Q: What does ML-r2SCAN+U and HSE06 give for orthorhombic NaLa4AlO8 (Cmmm, orthorhombic)?
A: The optical dielectric constant is 4.0.

Task: estimate the ML-r2SCAN+rVV10 result for tetragonal In2SnS(001) (I-42d, tetragonal) (from the bulk band edges).
Answer: ionisation energy 4.7 eV

Task: estimate the ML-r2SCAN+rVV10 with HSE06 band edges result for Ge on Al's site in Ag2Al2TeSe3 (C2) (remark: further charges may be stable).
Answer: acceptor ionization energy (-/0) 1.6 eV

Q: What does ML-r2SCAN give for orthorhombic W2Se3Ge5(121) (Ibam, orthorhombic)?
A: The vacuum work function is 4.5 eV.

Task: estimate the ML-RPBE result for the (100) surface of Zr6InGa (P4/mmm).
Answer: E_ads of HCOO (RPBE) -3.3 eV

Task: estimate the ML-r2SCAN+rVV10 with HSE06 band edges result for a W2C (101) contact to CaUO4 (10-11) (remark: this method failed a lab check).
Answer: n-type Schottky barrier height 0.6 eV

Task: estimate the ML-r2SCAN result for tetragonal Hf2ZrPd (P4/mmm, tetragonal).
Answer: predicted band gap E_g 0.0 eV

Q: What does ML-r2SCAN give for BePd in contact with InAlP2 (001)?
A: The interfacial energy γ is 0.8 J/m^2.